Estimated by a model fitted to DFT

Q: What does estimated r²SCAN+rVV10 give for the La(001)/Li2SiO3(100) (lithium metasilicate structure) interface (remark: this method failed a lab check: a work of adhesion's change between two substrates)?
A: The work of separation is 0.66 J/m².

Q: What does estimated r²SCAN+rVV10 give for tetragonal BaTiO3(110) grown on cubic K2PdCl6(110)?
A: The work of separation is 0.47 J/m².

Task: estimate the estimated r²SCAN+rVV10 result for the Pb(001)/TaN-terminated TaN(0001) (ε-TaN structure) interface (remark: this method has passed no lab check, and failed one on pairs that react).
Answer: work of separation 1.05 J/m²

Task: estimate the estimated r²SCAN+rVV10 result for orthorhombic PtSi(100) grown on trigonal Te(10-10) (remark: this method failed a lab check: work of separation).
Answer: work of separation 1.54 J/m²